Machine-learning estimates, not calculations

* SrO(001) (rock salt type)–Ce(111) interface: ML-predicted r2SCAN+rVV10 (remark: this method failed a lab check: a work of adhesion's change between two substrates) interface separation energy 1.1 J/m^2
* Cmcm Nb2B3(010) on P4/mmm FeNi(001): ML-predicted r2SCAN+rVV10 work of separation per unit area 4.1 J/m^2
* Aea2 Si2CN4(100)/Pm-3m CsBr(110): ML-predicted r2SCAN+rVV10 work of separation per unit area 0.5 J/m^2
* Pbam Bi2Al4O9(100)/Pnma LaRhO3(100): ML-predicted r2SCAN+rVV10 work of separation per unit area 0.9 J/m^2
* Pm-3m TmAu(110) on Pnma HfSi(210): ML-predicted r2SCAN+rVV10 work of separation per unit area 2.4 J/m^2
* Fm-3m Ag(111)/Pnma TiSi(110): ML-predicted r2SCAN+rVV10 work of separation per unit area 2 J/m^2
* P63/mmc Ti2GaN(0001) on Pnma YF3(010): ML-predicted r2SCAN+rVV10 (remark: this method failed a lab check: work of separation) work of separation per unit area 1 J/m^2
* Pm-3m SrMg(100) on P6/mmm NbAu2(11-20): ML-predicted r2SCAN+rVV10 work of separation per unit area 2.8 J/m^2
* Fm-3m ZrO2(111)/I-42d ZnSnSb2(101): ML-predicted r2SCAN+rVV10 work of separation per unit area 0.5 J/m^2
* W2B(101) (CuAl2 type)–Ta(110) interface: ML-predicted r2SCAN+rVV10 (remark: this method has passed no lab check, and failed one on pairs that react) interface separation energy 5.8 J/m^2
* R-3m Sb(0001) on Pnnm Pd2B(101): ML-predicted r2SCAN+rVV10 work of separation per unit area 1.3 J/m^2
* Im-3m K(100) on Pm-3n Nb3Ge(100): ML-predicted r2SCAN+rVV10 work of separation per unit area 1.1 J/m^2
* P4/mbm Mo3B2(110)/Pm-3m Ni3Si(111): ML-predicted r2SCAN+rVV10 work of separation per unit area 5.3 J/m^2
* Pm-3m HfRu(100) on Pnma SrZnO2(100): ML-predicted r2SCAN+rVV10 (remark: this method failed a lab check: work of separation) work of separation per unit area 2.2 J/m^2
* Fm-3m KBr(100) on P42/mnm TiO2(100): ML-predicted r2SCAN+rVV10 work of separation per unit area 0.4 J/m^2
* Cmcm LaRh(001) on P-43n Ag3PO4(100): ML-predicted r2SCAN+rVV10 (remark: this method failed a lab check: work of separation) work of separation per unit area 2.8 J/m^2
* Fm-3m NbN(100) on F-43m BN(100): ML-predicted r2SCAN+rVV10 (remark: this method failed a lab check: work of separation) work of separation per unit area 2.8 J/m^2
* P-3m1 TiTe2(0001)/Pm-3m Pd3Sn(111): ML-predicted r2SCAN+rVV10 work of separation per unit area 1.1 J/m^2
* P6222 TaGe2(10-11)/I41md NbAs(001): ML-predicted r2SCAN+rVV10 work of separation per unit area 3.8 J/m^2
* P-6m2 TaN(10-10)/Immm CsS(011): ML-predicted r2SCAN+rVV10 (remark: this method failed a lab check: work of separation) work of separation per unit area 0.5 J/m^2
* PtCoO2(11−20) (delafossite type)–Sb(0001) interface: ML-predicted r2SCAN+rVV10 (remark: this method has passed no lab check, and failed one on pairs that react) interface separation energy 1.4 J/m^2
* Fm-3m KBr(110) on Pnma CaSnO3(001): ML-predicted r2SCAN+rVV10 work of separation per unit area 0.5 J/m^2
* Fm-3m Cu(111)/I41/a SrAu2O4(110): ML-predicted r2SCAN+rVV10 (remark: this method failed a lab check: work of separation) work of separation per unit area 2.6 J/m^2
* Pm-3n Cr3Si(111)/Imma Zn2SnO4(101) [spinel (111)]: ML-predicted r2SCAN+rVV10 (remark: this method failed a lab check: work of separation) work of separation per unit area 3.2 J/m^2
* Fm-3m Rb2PbCl6(110)/Pnma GeS(001): ML-predicted r2SCAN+rVV10 work of separation per unit area 0.3 J/m^2
* Im-3m Li(111)/Pbcn MgNb2O6(100): ML-predicted r2SCAN+rVV10 (remark: this method failed a lab check: work of separation) work of separation per unit area 2.1 J/m^2
* F-43m ZnS(110)/F-43m AlP(100): ML-predicted r2SCAN+rVV10 work of separation per unit area 0.9 J/m^2
* I4/mmm Y2BiO2(101)/I4/mmm MoSi2(110): ML-predicted r2SCAN+rVV10 work of separation per unit area 1.3 J/m^2
* P6/mmm TaB2(10-12)/Pm-3m PdCu3(110): ML-predicted r2SCAN+rVV10 work of separation per unit area 3.9 J/m^2
* I4/mmm HfH2(101)/C2/m Ni3Sn4(001): ML-predicted r2SCAN+rVV10 work of separation per unit area 2.1 J/m^2
* Fd-3m HfW2(111)/R-3m CdCl2(0001): ML-predicted r2SCAN+rVV10 (remark: this method failed a lab check: work of separation) work of separation per unit area 1.1 J/m^2
* Cmcm CaTi2O4(010)/F-43m GaN(100): ML-predicted r2SCAN+rVV10 (remark: this method failed a lab check: work of separation) work of separation per unit area 3.6 J/m^2